Surrogate-model predictions for materials that may not exist.

Calculations on TiNbOxNy glass (Ti:Nb = 71:29, O:N = 75:25) with ML-r2SCAN with HSE06's shift (remark: a learned potential made the glass; this method failed a lab check) yield an estimated E_g (Tauc) of 3.23 eV.

With ML-r2SCAN+rVV10, we obtain for the tetragonal CuAu(001)/orthorhombic AlGaN2(100) [wurtzite (11-20)] interface (remark: this method failed a lab check) a work of separation W_sep of 2.34 J m⁻².